Estimated by a model fitted to DFT

crystal, symmetry, system, functional, result
α-quartz SiO2, No. 154, "vanadium interstitial migration, triply positive", surrogate HSE06 hybrid DFT, migration barrier 0.57 eV
BN, F-43m, "calcium hopping via vacancies, zinc-blende, on B's site, paired with a vacancy of B, charge -4", ML-predicted r2SCAN, activation energy for migration 3.44 eV
Cu, -, "vacancy-assisted Ba on Cu sites (with V_Cu), fcc", ML-r2SCAN, activation energy for migration 1.37 eV
wurtzite BeO, -, "interstitial S atom, q = 0", ML-HSE06, migration energy 1.57 eV